These calculated values have been blurred a little, so none is exact.

Density functional theory with approximate HSE06 puts the highest solute-jump saddle-point energy E<sub>sp</sub> for diffusion of zinc-site copper via zinc vacancies in zinc-blende ZnTe (F-43m, doubly negative, unpaired electrons: 1) (remark: At the lowest form or the saddle a carrier is only weakly bound, and spreads over much of the supercell) at 1.2 eV.
If you need the E<sub>b</sub> (> 0 is attractive) for C<sub>N</sub><sup>0</sup> + V<sub>N</sub><sup>3+</sup> -> (C<sub>N</sub>-V<sub>N</sub>)<sup>3+</sup> for a vacancy–carbon defect pair (V<sub>N</sub>–C<sub>N</sub>) in sinoite (disilicon dinitride oxide) (remark: C_N–v_N can rearrange into a lower defect; v_N(+3) can rearrange into a lower defect; v_N can rearrange into a lower defect), approximate HSE06 gives about 0.09 eV.
Approximate r2SCAN+rVV10 with HSE06 band edges predicts the CBO (ZrSe<sub>2</sub> − WTeS) for a ZrSe<sub>2</sub>/WTeS van der Waals heterostructure to be about -0.54 eV.
Based on approximate HSE06, the migration barrier for 3D diffusion for tungsten diffusing interstitially in zinc-blende boron arsenide (F-43m, net charge 0) (remark: In r2SCAN the search met a form with two or more host atoms on other elements' sites, 2.8 eV under the path's top) is estimated at 3.5 eV.
Going by approximate r2SCAN, the energy required to form a vacancy for diffusion of tantalum-site aluminum via tantalum vacancies in bcc tantalum (Im-3m) should be 3.17 eV.
In approximate HSE06, the E<sub>b</sub> (> 0 is attractive) for Fermi energy at the valence band edge associated with N on As's site next to a vacancy of As in zinc-blende GaAs (F-43m) (remark: N_As–v_As can rearrange into a lower defect; v_As can rearrange into a lower defect) is 0.11 eV.
Result for Si0.0625Ge0.875Sn0.0625/Ge on Ge(001), approximate HSE06 + SOC level, CBO (Ge − Si<sub>0.0625</sub>Ge<sub>0.875</sub>Sn<sub>0.0625</sub>): 0.1 eV.
The approximate HSE06 impurity segregation energy (interface minus bulk GaAs) for interfacial Na_i in GaAs/Ge(110) (1.46 × 10¹⁴ atoms per square centimeter) is about -0.15 eV.
In the approximate HSE06 description of iron diffusing interstitially in rhombohedral lanthanum aluminate (R-3c, triply positive, unpaired electrons: 3), the migration barrier along [1 2 -1] is 2.4 eV.
The approximate HSE06 + SOC CBO (GaN − In<sub>0.1875</sub>Al<sub>0.8125</sub>N) for In0.1875Al0.8125N/GaN on GaN(0001) is about -0.4 eV.
For reference, the approximate r2SCAN E<sub>b</sub> (> 0 is attractive) for In<sub>Ga</sub><sup>0</sup> + Zn<sub>Ga</sub><sup>1-</sup> -> (In<sub>Ga</sub>-Zn<sub>Ga</sub>)<sup>1-</sup> for a zinc–indium defect pair (Zn<sub>Ga</sub>–In<sub>Ga</sub>) in zinc-blende gallium arsenide is about -0.38 eV.
Property: migration energy for two-dimensional diffusion in the (0 0 1) plane; system: diffusion of zinc-site lithium via zinc vacancies in wurtzite zinc oxide (P6<sub>3</sub>mc, triply negative) (remark: The guest and the vacancy have formal charges of one sign, so they may repel, and be kept together only by the definition); approximate HSE06 value: about 1.17 eV.
Entry for the In<sub>x</sub>Al<sub>1−x</sub>As (x = 0.75)/In<sub>0.6875</sub>Al<sub>0.3125</sub>As<sub>0.125</sub>P<sub>0.875</sub> heterojunction, pseudomorphic on InP(001): approximate HSE06 + SOC CBO (In<sub>0.6875</sub>Al<sub>0.3125</sub>As<sub>0.125</sub>P<sub>0.875</sub> − In<sub>0.75</sub>Al<sub>0.25</sub>As) = about 0.4 eV.
With the approximate r2SCAN+rVV10 with HSE06 band edges functional, the VBO (InF<sub>3</sub> − YAlO<sub>3</sub>) for a R-3c InF<sub>3</sub>(0001)/Pnma YAlO<sub>3</sub>(110) heterostructure works out to about -2.54 eV.
Modelling GaAs on Ge(001) with C incorporated on Ge sites at the interface (1.55 × 10¹⁴ atoms per square centimeter) with approximate HSE06, one finds that the solute segregation energy ΔE<sub>seg</sub> referenced to a bulk-like site in Ge is -0.37 eV.
For the migration barrier for 3D diffusion of indium diffusing interstitially in rock-salt magnesium oxide (Fm-3m, triply positive) (remark: In r2SCAN a form with the displaced host atom further from the guest, or the host further rearranged, lies up to 0.9 eV below the lowest compact form), approximate HSE06 yields 1.54 eV.
System: the antimony impurity occupying silicon site 1 in plane 2, surrounded by 4 Si, at an amorphous Ti<sub>0.50</sub>Si<sub>0.50</sub> contact on silicon (sample 15); functional: approximate HSE06 + SOC; dopant segregation energy referenced to the bulk: about -0.48 eV.
System: ruthenium diffusing interstitially in zinc-blende gallium phosphide (F-43m, doubly positive) (remark: At the highest saddle the closed shell isn't the lowest electronic state; If the spin changes on the way, to 2 unpaired electrons, the barrier in r2SCAN in the smaller cell could be as low as 1.57 eV); functional: approximate r2SCAN; migration barrier for 3D diffusion: about 1.59 eV.
